Surrogate-model predictions

estimated DFT-r2SCAN predicts that diffusion of interstitial vanadium in hafnium oxide (HfO₂) (Pca2₁) (polar orthorhombic, q=+1) has a migration barrier of 2.32 eV.